# Machine-learning estimates for real and hypothetical materials (not calculations)

ML-r2SCAN predicts that crystalline Ir3Ru in contact with a-SiO2 (remark: a learned potential made the glass) has an unrelaxed Wad of 0.55 J/m².